Mn₂LaGe₂ (I4/mmm)
functional: ML-DFT-PBEsol
resistivity at 300 K: 127 μΩ cm

Mn₂WTa₃ (P4/mmm)
functional: ML-DFT-r2SCAN
resistivity at 300 K: 10 μΩ cm

MnNb5Al6 (Cmmm)
functional: ML-DFT-PBEsol
resistivity at 300 K: 27 μΩ cm

Ti₂GeSi (P2₁/m)
functional: ML-DFT-r2SCAN
resistivity at 300 K: 25 μΩ cm